None of the values below was calculated or measured; each is a machine-learned estimate of what the named method would yield. Some random noise has been added.

Our estimated HSE06 estimate of the pair binding energy for an extra H atom between lattice sites with a single O vacancy as its nearest neighbour in BeO (P63mc) (remark: all defects neutral) is about 3.9 eV.
Density functional theory with estimated HSE06 puts the pair dissociation energy (energy needed to split the neutral pair into isolated neutral defects) for zinc-blende AlAs in which a vacancy on the Al sublattice has captured the B_i defect at 5.5 eV.
We consider a defect pair in CdTe (F-43m) with the Pd_Cd substitutional defect next to Co occupying one Cd site, for which the estimated HSE06 complex binding energy (sum of the two neutral formation energies minus that of the neutral pair) is 0.5 eV.
Here the pair binding energy (energy of the isolated neutral defects minus that of the neutral pair) for the first-neighbour pair formed by an extra Co atom between lattice sites and one Ta atom in an interstitial position in anatase TiO2 is given by estimated HSE06 as about 0.1 eV.
Based on estimated HSE06, the binding energy (drop in energy from two distant neutral defects to one neutral pair) for the B_Ga substitutional defect directly beside the Cu-on-Ga substitution in wurtzite GaN is estimated at 0.9 eV.
Estimated pair binding energy for a vacancy left by a missing Zr atom adjacent to As occupying one Zr site in ZrSiO4 (remark: all defects neutral) (estimated HSE06): 4.3 eV.
Density functional theory with estimated HSE06 puts the neutral-state binding energy for substitutional Ni on the Al site with Ba on the Al sublattice as its nearest neighbour in θ-Al2O3 at 0.7 eV.
In this work, the pair binding strength (energy by which the neutral pair lies below its separate neutral constituents) for the 1NN complex of the N interstitial with C at a site normally held by Ga in β-Ga2O3 at the estimated HSE06 level is about 3.2 eV.
The estimated HSE06 binding energy (energy released when two neutral defects form a neutral pair) for β-Si3N4 containing the C_Si substitutional defect and the Sb_N substitutional defect as nearest neighbours is 2.55 eV.
For the Y-on-W substitution as a nearest neighbour of a vacancy on the W sublattice in WS2 (P63/mmc), we find the estimated HSE06 neutral complex binding energy to be 0.1 eV.
